{"formula": "CaMg₂Si₂", "sg": "P6₃/mmc, hexagonal", "xc": "ML-DFT-r2SCAN", "conduction-band Fröhlich electron–phonon coupling constant": 0.46}